# Surrogate-model predictions for possibly hypothetical materials (not first-principles results)

La₂Cr₂S₉ (space group P1̄), native sulfur interstitial, growth conditions giving the lowest defect formation energy by ML-r²SCAN with HSE06 band edges (remark: further charges may be stable) -> ΔEf(q = +2) with the Fermi energy at the VBM -0.03 eV
K₄FeTe₃ (space group Cmc2₁), antisite potassium on the tellurium sublattice, growth conditions giving the lowest defect formation energy by ML-r²SCAN+rVV10 with HSE06 band edges (remark: further charges may be stable) -> ΔEf(q = +2) with the Fermi energy at the VBM 0.55 eV
CaSnO3 (space group Pnma), Ni on Sn's site, in the growth that favours it most by ML-r²SCAN with HSE06 band edges (remark: further charges may be stable) -> ΔEf(q = +2) with the Fermi energy at the VBM 0.24 eV
Au₃GaO₆ (space group Ia3̄), gold vacancy, growth conditions giving the lowest defect formation energy by ML-r²SCAN with HSE06 band edges (remark: further charges may be stable) -> ΔEf(q = +2) with the Fermi energy at the VBM 2.44 eV
BaHg₂(AsO₄)₂ (space group P2₁/c), antisite barium on the mercury sublattice, growth conditions giving the lowest defect formation energy by ML-r²SCAN with HSE06 band edges (remark: further charges may be stable) -> ΔEf(q = +2) with the Fermi energy at the VBM 0.63 eV
TaOF₃ (tantalum oxytrifluoride) (space group Cmcm), native oxygen interstitial, growth conditions giving the lowest defect formation energy by ML-r²SCAN+rVV10 with HSE06 band edges (remark: further charges may be stable) -> ΔEf(q = +2) with the Fermi energy at the VBM 0.50 eV
HfP₂S₇ (space group Fddd), sulfur vacancy, growth conditions giving the lowest defect formation energy by ML-r²SCAN+rVV10 with HSE06 band edges (remark: further charges may be stable) -> ΔEf(q = +2) with the Fermi energy at the VBM -0.04 eV
Ag₂SnTe₃ (space group Cc), tellurium vacancy, growth conditions giving the lowest defect formation energy by ML-r²SCAN with HSE06 band edges (remark: further charges may be stable) -> ΔEf(q = +2) with the Fermi energy at the VBM 1.54 eV
Ga₃O₃(PO₄) (space group R3m), aluminum atom occupying a gallium lattice site, growth conditions giving the lowest defect formation energy by ML-r²SCAN with HSE06 band edges (remark: further charges may be stable) -> ΔEf(q = +2) with the Fermi energy at the VBM -0.67 eV
HgCd3Te4 (space group P-4m2), Co on Cd's site, in the growth that favours it most by ML-r²SCAN+rVV10 with HSE06 band edges (remark: further charges may be stable) -> ΔEf(q = +2) with the Fermi energy at the VBM 1.20 eV
ilmenite-type ZnMnO₃, antisite manganese on the zinc sublattice, growth conditions giving the lowest defect formation energy by ML-r²SCAN with HSE06 band edges (remark: further charges may be stable) -> ΔEf(q = +2) with the Fermi energy at the VBM -3.34 eV
La₃₆W₅MoO₇₂ (space group P1̄), native oxygen interstitial, growth conditions giving the lowest defect formation energy by ML-r²SCAN with HSE06 band edges (remark: further charges may be stable) -> ΔEf(q = +2) with the Fermi energy at the VBM 0.01 eV
GaAl₃N₄ (space group Pm), iron atom occupying a gallium lattice site, growth conditions giving the lowest defect formation energy by ML-r²SCAN with HSE06 band edges (remark: further charges may be stable) -> ΔEf(q = +2) with the Fermi energy at the VBM 0.21 eV
K2CoSiPb2Se6 (space group P21), Se vacancy, in the growth that favours it most by ML-r²SCAN+rVV10 with HSE06 band edges (remark: further charges may be stable) -> ΔEf(q = +2) with the Fermi energy at the VBM -0.23 eV
Ga2O3 (space group R-3c), N on O's site, in the growth that favours it most by ML-r²SCAN with HSE06 band edges (remark: further charges may be stable) -> ΔEf(q = +2) with the Fermi energy at the VBM -0.11 eV
Zn₈Te₇S (space group F4̄3m), sulfur vacancy, growth conditions giving the lowest defect formation energy by ML-r²SCAN with HSE06 band edges (remark: further charges may be stable) -> ΔEf(q = +2) with the Fermi energy at the VBM 0.49 eV
ScNbO₄ (scandium niobate) (space group Pnc2), phosphorus atom occupying an oxygen lattice site, growth conditions giving the lowest defect formation energy by ML-r²SCAN with HSE06 band edges (remark: further charges may be stable) -> ΔEf(q = +2) with the Fermi energy at the VBM -2.23 eV
ScGa₃TeS₅ (space group Amm2), gallium vacancy, growth conditions giving the lowest defect formation energy by ML-r²SCAN with HSE06 band edges (remark: further charges may be stable) -> ΔEf(q = +2) with the Fermi energy at the VBM 1.65 eV
FeNbO4 (space group C2/m), Fe on Nb's site, in the growth that favours it most by ML-r²SCAN with HSE06 band edges (remark: further charges may be stable) -> ΔEf(q = +2) with the Fermi energy at the VBM 0.82 eV
Sc₂Ge₂O₇ (scandium pyrogermanate) (space group C2/m), scandium vacancy, growth conditions giving the lowest defect formation energy by ML-r²SCAN with HSE06 band edges (remark: further charges may be stable) -> ΔEf(q = +2) with the Fermi energy at the VBM 3.51 eV
SrCaP₂ (space group P6̄2m), arsenic atom occupying a phosphorus lattice site, growth conditions giving the lowest defect formation energy by ML-r²SCAN+rVV10 with HSE06 band edges (remark: further charges may be stable) -> ΔEf(q = +2) with the Fermi energy at the VBM 1.05 eV
Rh₂GeO₅ (space group Pnnm), native germanium interstitial, growth conditions giving the lowest defect formation energy by ML-r²SCAN with HSE06 band edges (remark: further charges may be stable) -> ΔEf(q = +2) with the Fermi energy at the VBM 2.55 eV
Sc₄Gd₂O₉ (space group P3̄c1), gadolinium vacancy, growth conditions giving the lowest defect formation energy by ML-r²SCAN with HSE06 band edges (remark: further charges may be stable) -> ΔEf(q = +2) with the Fermi energy at the VBM 4.16 eV
Sr5ZrTi4O15 (space group Cmm2), Zr on Ti's site, in the growth that favours it most by ML-r²SCAN with HSE06 band edges (remark: further charges may be stable) -> ΔEf(q = +2) with the Fermi energy at the VBM 0.07 eV
Cu2As2SeS3 (space group C2), As on Cu's site, in the growth that favours it most by ML-r²SCAN with HSE06 band edges (remark: further charges may be stable) -> ΔEf(q = +2) with the Fermi energy at the VBM 0.79 eV
SrBe₂S₃ (space group P3̄m1), antisite beryllium on the strontium sublattice, growth conditions giving the lowest defect formation energy by ML-r²SCAN with HSE06 band edges (remark: further charges may be stable) -> ΔEf(q = +2) with the Fermi energy at the VBM 0.98 eV
ZnMg₃Te₄ (space group P4̄3m), antisite tellurium on the zinc sublattice, growth conditions giving the lowest defect formation energy by ML-r²SCAN with HSE06 band edges (remark: further charges may be stable) -> ΔEf(q = +2) with the Fermi energy at the VBM 0.54 eV
HgBe2S3 (space group Cmc21), Be on Hg's site, in the growth that favours it most by ML-r²SCAN+rVV10 with HSE06 band edges (remark: further charges may be stable) -> ΔEf(q = +2) with the Fermi energy at the VBM 0.90 eV
Ca4LaO(BO3)3 (space group Cm), Mg on La's site, in the growth that favours it most by ML-r²SCAN with HSE06 band edges (remark: further charges may be stable) -> ΔEf(q = +2) with the Fermi energy at the VBM 1.85 eV
Sr₂MgTeO₆ (space group C2/m), tellurium vacancy, growth conditions giving the lowest defect formation energy by ML-r²SCAN with HSE06 band edges (remark: further charges may be stable) -> ΔEf(q = +2) with the Fermi energy at the VBM 3.96 eV
BeSiAsP (space group I2₁2₁2₁), vanadium atom occupying a beryllium lattice site, growth conditions giving the lowest defect formation energy by ML-r²SCAN with HSE06 band edges (remark: further charges may be stable) -> ΔEf(q = +2) with the Fermi energy at the VBM 1.11 eV
La₄Ti₃O₁₂ (space group P1), oxygen vacancy, growth conditions giving the lowest defect formation energy by ML-r²SCAN with HSE06 band edges (remark: further charges may be stable) -> ΔEf(q = +2) with the Fermi energy at the VBM -6.61 eV